Estimates, from a fitted model

For each compound: ML-estimated thermal conductivity [W/(m K)]; ML-estimated bulk modulus K [GPa]
La2SmWN5 2.7 133
MnRe2O5 5.1 168
Mg2Na3As4SbGe2 1.5 34.9
SrCa2Sb2 3.0 32.5
PtAs3 10 147
TbVB4 14 210
CaZrBeP4O14 3.3 72
SmGaS3 1.3 72